formula  space group  functional  η_max of an ideal 0.5 μm thick solar cell (direct transitions only) [%]
YAg3PdO4  R3  ML-r2SCAN+rVV10 shifted to the HSE06 gap  18.5
CsAgTcCl6  P-31c  ML-r2SCAN+rVV10 shifted to the HSE06 gap  6.6